Estimates from a network trained on simulations:

Formula & Symmetry & Method & Remark & Predicted min. direct gap [eV] \\
\hline
potassium gallium selenide (KGaSe₂) & C2/c & ML-r²SCAN & - & 2.7 \\
barium thorium neptunium nitride (BaTh₂NpN₅) & Immm & ML-HSE06 & - & 1.6 \\
cesium neodymium telluride (CsNdTe₄) & P4/nbm & ML-HSE06 & 4f levels left out & 1.6 \\
WMoO₂S₂ & Pmc2₁ & ML-HSE06 & - & 1.9 \\
Cs₃Rb₃Zn₂CdAs₄ & Cc & ML-HSE06 & - & 1.4 \\
Sr2Ba(IO3)6 & R-3 & ML-r²SCAN & - & 4.1 \\
Ba₃Ca₃Ge₂O₁₀ & P1 & ML-r2SCANh & - & 5.1 \\
Li4IBr2F & Pmn21 & ML-HSE06 & - & 5.6 \\
FrK₃Ac₂W₃O₁₄ & P-1 & ML-HSE06 & - & 5.1 \\
NaTlSe & P4/nmm & ML-r2SCAN+rVV10 & - & 1.5 \\
Na2MgBr4 & Pbam & ML-HSE06 & - & 5.2 \\
lithium silver plutonium chloride (LiAg₂PuCl₆) & R-3 & ML-r2SCAN+rVV10 & - & 1.1 \\
(NO)(BF₃)(B₂F₇) & P1 & ML-HSE06 & - & 4.9 \\
cesium thallium gallium oxide (Cs₂TlGaO₄) & I-4 & ML-HSE06 & - & 3.0 \\
potassium thallium indium fluoride (KTlInF₆) & P31c & ML-HSE06 & - & 3.6 \\
calcium indium oxide (Ca₂In₂O₅) & Pnma & ML-r2SCAN+rVV10 & - & 1.9 \\
Ba3Al2MoO8 & P-3m1 & ML-r2SCAN+U & - & 1.2 \\
PtGe₃As₂ & P1 & ML-HSE06 & - & 0.7 \\
Sr₄Al₆O₁₂S & I-43m & ML-r²SCAN & - & 3.8 \\
scandium indium hafnium sulfide (ScInHf₂S₆) & C2/c & ML-HSE06 & - & 1.9 \\
Mg2CoWO6 & P-3 & ML-HSE06 & - & 3.5 \\
Rb₆Cd₃Br₄Cl₈ & P2₁2₁2₁ & ML-HSE06 & - & 4.5 \\
Sr4YO(PO4)3 & P21/m & ML-HSE06 & - & 6.7 \\
Ho₂SiO₄S & Pbcm & ML-r2SCAN+U & 4f levels left out & 3.3 \\